Surrogate-model predictions

## Zr(0001)/pseudobrookite-type Ta3N5(011)
ML-r2SCAN+rVV10 results
remark: this method failed its lab check
work of interfacial separation per unit area: 3.14 J m⁻²